Rough figures, taken from calculations and perturbed at random

monoclinic hafnium oxide in P21/c, Mg–Cu defect pair (Mg_Hf–Cu_i); approximate HSE06; binding energy E_b for Mg_Hf′′ + Cu_i•• ⇌ (Mg_Hf–Cu_i)× (energy released on pairing): 1.91 eV
4H-silicon carbide in P63mc, B–B defect pair (B_C–B_C); approximate HSE06; binding energy E_b for B_C′ + B_C′ ⇌ (B_C–B_C)′′ (energy released on pairing): -0.13 eV